Machine-learning estimates for materials that may not exist (not calculations)

ML-r2SCAN+rVV10 run on single-layer BiOI/TaS2 interface finished: unrelaxed work of separation = 0.2 J/m²
ML-r2SCAN+rVV10 run on monolayer α-In2Se3 (octahedral In down) on VN(100) finished: unrelaxed work of separation = 0.8 J/m²
ML-r2SCAN+rVV10 run on monolayer MoTe2 on Au(111) finished: unrelaxed work of separation = 0.8 J/m²
ML-r2SCAN+rVV10 run on monolayer arsenene on Bi(01-12) finished: unrelaxed work of separation = 0.3 J/m²
ML-r2SCAN+rVV10 run on monolayer GeS on Al(111) finished: unrelaxed work of separation = 0.6 J/m²
ML-r2SCAN+rVV10 run on single-layer BiOI/Sb(01-12) interface finished: unrelaxed work of separation = 0.3 J/m²
ML-r2SCAN+rVV10 run on single-layer arsenene/TiSe2 interface finished: unrelaxed work of separation = 0.3 J/m²
ML-r2SCAN+rVV10 run on single-layer GaTe/W(100) interface finished: unrelaxed work of separation = 3.9 J/m²
ML-r2SCAN+rVV10 run on single-layer MoSe2/Zn(0001) interface finished: unrelaxed work of separation = 0.5 J/m²
ML-r2SCAN+rVV10 run on single-layer α-In2Se3 (tetrahedral In down)/TiN(100) interface finished: unrelaxed work of separation = 0.6 J/m²
ML-r2SCAN+rVV10 run on monolayer α-In2Se3 (tetrahedral In down) on Sc(10-10) finished: unrelaxed work of separation = 6.5 J/m²
ML-r2SCAN+rVV10 run on single-layer GeS/Ta(110) interface finished: unrelaxed work of separation = 5.1 J/m²
ML-r2SCAN+rVV10 run on monolayer GaS on PtTe finished: unrelaxed work of separation = 0.3 J/m²
ML-r2SCAN+rVV10 run on monolayer SnS2 on Al(110) finished: unrelaxed work of separation = 7.6 J/m²
ML-r2SCAN+rVV10 run on single-layer SnSe/Sb(01-12) interface finished: unrelaxed work of separation = 0.5 J/m²
ML-r2SCAN+rVV10 run on monolayer Sb2Te3 on 1T-TaSe2 finished: unrelaxed work of separation = 0.3 J/m²
ML-r2SCAN+rVV10 run on single-layer MoSe2/Pd(111) interface finished: unrelaxed work of separation = 1.3 J/m²
ML-r2SCAN+rVV10 run on single-layer HfSe2/Pt(100) interface finished: unrelaxed work of separation = 1.5 J/m²
ML-r2SCAN+rVV10 run on monolayer PbI2 on Cr(110) finished: unrelaxed work of separation = 2.3 J/m²
ML-r2SCAN+rVV10 run on monolayer SnS on In(101) finished: unrelaxed work of separation = 0.5 J/m²
ML-r2SCAN+rVV10 run on single-layer α-In2Se3 (tetrahedral In down)/AuAl2(111) interface finished: unrelaxed work of separation = 0.5 J/m²
ML-r2SCAN+rVV10 run on monolayer PtSe2 on MoSi2(110) finished: unrelaxed work of separation = 1.1 J/m²
ML-r2SCAN+rVV10 run on single-layer HfS2/RuAl(110) interface finished: unrelaxed work of separation = 1.6 J/m²
ML-r2SCAN+rVV10 run on single-layer antimonene/Mo(111) interface finished: unrelaxed work of separation = 4.1 J/m²
ML-r2SCAN+rVV10 run on monolayer Sb2Te3 on Ti3C2Cl2 finished: unrelaxed work of separation = 0.2 J/m²
ML-r2SCAN+rVV10 run on single-layer α-In2Se3 (octahedral In down)/NbS2 interface finished: unrelaxed work of separation = 0.3 J/m²
ML-r2SCAN+rVV10 run on monolayer h-BN on NbSe2 finished: unrelaxed work of separation = 0.3 J/m²
ML-r2SCAN+rVV10 run on single-layer BiOCl/NbS2 interface finished: unrelaxed work of separation = 0.2 J/m²
ML-r2SCAN+rVV10 run on monolayer GeS on Pt3Sn(111) finished: unrelaxed work of separation = 1.7 J/m²
ML-r2SCAN+rVV10 run on single-layer MoS2/ZrC(100) interface finished: unrelaxed work of separation = 0.6 J/m²
ML-r2SCAN+rVV10 run on monolayer α-In2Se3 (octahedral In down) on HfN(100) finished: unrelaxed work of separation = 2.5 J/m²
ML-r2SCAN+rVV10 run on single-layer antimonene/Ru(10-11) interface finished: unrelaxed work of separation = 2.8 J/m²